CsK2MnCl5 (space group I4/mcm), at 300 K; ML-r2SCAN+U+rVV10; C_v-weighted anharmonic phonon linewidth as % of frequency: 7.40
Ca2 H1 O5 P1 (space group No. 2), T/K = 300; ML-DFT (r2SCAN); C_v-weighted anharmonic phonon linewidth as % of frequency: 3.29
NdCdAsO (space group P4/nmm), at 300 K; ML-DFT (r2SCAN); C_v-weighted anharmonic phonon linewidth as % of frequency: 2.70
C16H4N2S2F6 (space group No. 2), T/K = 300; ML-r2SCAN+rVV10; C_v-weighted anharmonic phonon linewidth as % of frequency: 3.74
As2 Ni1 S6 Tl2 (space group No. 14), T/K = 300; ML-r2SCAN+rVV10; C_v-weighted anharmonic phonon linewidth as % of frequency: 5.78
Cl1 La6 Lu1 O13 Se1 (space group No. 62), T/K = 300; ML-DFT (r2SCAN); C_v-weighted anharmonic phonon linewidth as % of frequency: 3.66
sodium lithium thorium sulfide NaLiThS3 (space group No. 186), T/K = 300; ML-r2SCAN+rVV10; C_v-weighted anharmonic phonon linewidth as % of frequency: 4.43
O6 Ru1 Sb1 Sr1 (space group No. 149), T/K = 300; ML-DFT (r2SCAN); C_v-weighted anharmonic phonon linewidth as % of frequency: 1.13
HgTcF6 (space group C2/m), at 300 K; ML-r2SCAN+rVV10; C_v-weighted anharmonic phonon linewidth as % of frequency: 7.12
barium copper scandium selenide BaCuScSe3 (space group No. 5), T/K = 300; ML-DFT (r2SCAN); C_v-weighted anharmonic phonon linewidth as % of frequency: 3.00
LuAl3O6 (space group P42/nmc), at 300 K; ML-DFT (r2SCAN); C_v-weighted anharmonic phonon linewidth as % of frequency: 1.71
Ca1 H2 S2 (space group No. 58), T/K = 300; ML-DFT (r2SCAN); C_v-weighted anharmonic phonon linewidth as % of frequency: 5.41
thallium manganese vanadium chloride TlMnVCl6 (space group No. 5), T/K = 300; ML-r2SCAN+U+rVV10; C_v-weighted anharmonic phonon linewidth as % of frequency: 6.02
Ge1 Mg2 Te3 (space group No. 9), T/K = 300; ML-DFT (r2SCAN); C_v-weighted anharmonic phonon linewidth as % of frequency: 1.74
I1 N1 Se1 (space group No. 14), T/K = 300; ML-r2SCAN+rVV10; C_v-weighted anharmonic phonon linewidth as % of frequency: 5.83
As10 Bi1 Ga3 Mg9 Te3 (space group No. 6), T/K = 300; ML-r2SCAN+rVV10; C_v-weighted anharmonic phonon linewidth as % of frequency: 1.05